This document contains no calculations or measurements, only machine-learned estimates of what each named method would give. Some random noise has been added.

The value we adopt for the surrogate r2SCAN meta-GGA energy of segregation (dopant at the optimal interface site minus dopant in the semiconductor) of the Sn_Si substitutional defect where Ti meets Si(110) (remark: an idealized interface) is -0.3 eV.
With exchange and correlation described by surrogate r2SCAN+rVV10, the interfacial work of separation (both surfaces relaxed, impurity retained by the one that binds it more strongly) for Sb(0001) on CoSi2(111) with F impurities at 7.3e14 cm⁻² where the two meet (remark: this method has passed no lab check, and failed one on pairs that react) is 0.6 J/m2.
We consider one Mn atom in an interstitial position trapped by a vacancy with three P on neighbouring lattice sites in diamond-cubic Ge (Fd-3m), for which the surrogate HSE06 hybrid DFT attachment energy (one extra neutral interstitial joining a neutral cluster, positive if bound) is about 4.14 eV.
Note on the Ag(111)/IrO2(100) interface after the addition of 2.8 atoms of F per square nanometre (remark: not checked against measurements): work of separation (relaxed separated slabs minus the joined interface, per unit area, with the impurity on its preferred side) with surrogate r2SCAN meta-GGA is 1.1 J/m2.
Here the sequential binding energy (energy with which the preformed neutral cluster holds one further neutral interstitial) for the Cr interstitial added to a complex of one vacancy and two Mg on adjoining lattice sites in diamond-cubic Ge (Fd-3m) is given by surrogate HSE06 hybrid DFT as 1.6 eV.
According to surrogate r2SCAN meta-GGA, the work of adhesion (energy per area to part the interface into relaxed surfaces, leaving the impurity where the energy is lower) for the Rh(001)/tetragonal zirconia-structured HfO2(001) interface with 6.3 N atoms per square nanometre (remark: not checked against measurements) equals about 0.5 J/m2.
The surrogate r2SCAN meta-GGA data give the interfacial segregation energy (energy at the preferred interface site, taking the semiconductor interior as zero) for substitutional Sn in the interfacial region of NiGe/SiGe(001) (remark: an idealized interface) as -0.5 eV.
The surrogate HSE06 hybrid DFT prediction for the binding energy for neutral defects (> 0 is attractive) of the (La_In + Co_In) complex in zinc-blende InP is about 0.4 eV.
The complex binding energy for neutral defects (positive if bound) for the B–Bi complex (B_Ca–Bi_F) in cubic CaF₂, according to surrogate HSE06 hybrid DFT, is about 7.0 eV.
[surrogate r2SCAN meta-GGA] The relaxed separation energy per unit area for Rh(111) on LaPO4(010) with an amount of N equivalent to 0.20 ML where the two meet (remark: not checked against measurements) is 0.4 J/m2.
If surrogate r2SCAN meta-GGA is used for the Ca(111)/Al-terminated Ti2AlC(0001) interface with 9.3 F atoms per square nanometre (remark: not checked against measurements), the resulting impurity-modified work of separation is about 0.8 J/m2.
The surrogate r2SCAN+rVV10 prediction for the relaxed film-substrate work of separation of β-gallia-structured Ga2O3(100) covered first with C at a coverage of 1/3 ML and then with Ag(001) (remark: this method failed a lab check: a work of adhesion's change between two substrates) is 0.3 J/m2.
Next is the Sn(100)/ZrN(001) interface after the addition of an amount of S equivalent to 0.58 ML (remark: this method has passed no lab check, and failed one on pairs that react), where surrogate r2SCAN+rVV10 puts the relaxed adhesion energy (work per area to split the interface, minimized over which surface keeps the impurity) at about 1.0 J/m2.
This section concerns a complex of one vacancy and four Al on adjoining lattice sites in silicon-I with one Hf atom in an interstitial position attached, whose capture energy (drop in energy on adding one neutral interstitial to the neutral cluster) in surrogate HSE06 hybrid DFT is 1.5 eV.
When the S_{O}-Pt_{i} complex in tetragonal TiSrO3 (I4/mcm, tetragonal) is treated with surrogate HSE06 hybrid DFT, the binding energy (positive if bound) for neutral pair from neutral constituents is 0.6 eV.
The surrogate r2SCAN meta-GGA work of separation (relaxed, with the impurity staying on whichever surface gives the lower energy) for K(110) on TaN-terminated tungsten carbide-structured TaN(10-11) with S at a coverage of 1.33 ML between them (remark: not checked against measurements) is 1.2 J/m2.
